amorphous aluminum hafnium silicon oxide (Hf/(Al+Hf+Si) = 0.43, Si/(Al+Hf+Si) = 0.04); ML-r²SCAN+rVV10 (remark: a learned potential made the glass); energy of formation ΔE_f: -3.44 eV per atom
amorphous Te-Ti-Zr-O (cation ratio Te:Ti:Zr = 39:32:29); ML-r²SCAN+rVV10 (remark: a learned potential made the glass); energy of formation ΔE_f: -2.53 eV per atom
amorphous As-Ge-Hf-Te (33 at.% Ge, 26 at.% Hf and 6 at.% Te, balance As); ML-r²SCAN+rVV10 (remark: a learned potential made the glass); energy of formation ΔE_f: -0.39 eV per atom
amorphous zinc bismuth boron sodium oxide (Bi/(Zn+Bi+B+Na) = 0.41, B/(Zn+Bi+B+Na) = 0.09, Na/(Zn+Bi+B+Na) = 0.07); ML-r²SCAN+rVV10 (remark: a learned potential made the glass); energy of formation ΔE_f: -1.52 eV per atom
amorphous bismuth germanium tin oxide (Ge/(Bi+Ge+Sn) = 0.34, Sn/(Bi+Ge+Sn) = 0.22); ML-r²SCAN+rVV10 (remark: a learned potential made the glass); energy of formation ΔE_f: -1.59 eV per atom
amorphous In-As-Sn-Sb (40 at.% As, 9 at.% Sn and 5 at.% Sb, balance In); ML-r²SCAN+rVV10 (remark: a learned potential made the glass); energy of formation ΔE_f: -0.16 eV per atom
amorphous BInAlON (22.3 at.% B, 11.4 at.% In, 10.1 at.% Al, 37.1 at.% O and 19.1 at.% N); ML-r²SCAN+rVV10 (remark: a learned potential made the glass); energy of formation ΔE_f: -1.90 eV per atom
amorphous P84Si8N8 at 3.321 g/cm³; ML-r²SCAN+rVV10 (remark: a learned potential made the glass); energy of formation ΔE_f: 0.20 eV per atom
amorphous Se-Te-Ga-S (36 at.% Te, 14 at.% Ga and 9 at.% S, balance Se); ML-r²SCAN+rVV10 (remark: a learned potential made the glass); energy of formation ΔE_f: -0.15 eV per atom
amorphous tantalum scandium niobium oxide (Sc/(Ta+Sc+Nb) = 0.25, Nb/(Ta+Sc+Nb) = 0.17); ML-r²SCAN+rVV10 (remark: a learned potential made the glass); energy of formation ΔE_f: -3.17 eV per atom
amorphous Hf57Al36Y7 oxide; ML-r²SCAN+rVV10 (remark: a learned potential made the glass); energy of formation ΔE_f: -3.58 eV per atom
amorphous Se-Te-Sr (32 at.% Te and 26 at.% Sr, balance Se); ML-r²SCAN+rVV10 (remark: a learned potential made the glass); energy of formation ΔE_f: -0.72 eV per atom
amorphous Hf41Ga15S44; ML-r²SCAN+rVV10 (remark: a learned potential made the glass); energy of formation ΔE_f: -1.24 eV per atom
amorphous Te-Sn-Ge (32 at.% Sn and 16 at.% Ge, balance Te); ML-r²SCAN+rVV10 (remark: a learned potential made the glass); energy of formation ΔE_f: -0.05 eV per atom
amorphous Ge82Y14Hf4 oxide; ML-r²SCAN+rVV10 (remark: a learned potential made the glass); energy of formation ΔE_f: -2.06 eV per atom
amorphous tin indium zinc hafnium oxide (In/(Sn+In+Zn+Hf) = 0.33, Zn/(Sn+In+Zn+Hf) = 0.26, Hf/(Sn+In+Zn+Hf) = 0.06); ML-r²SCAN+rVV10 (remark: a learned potential made the glass); energy of formation ΔE_f: -1.87 eV per atom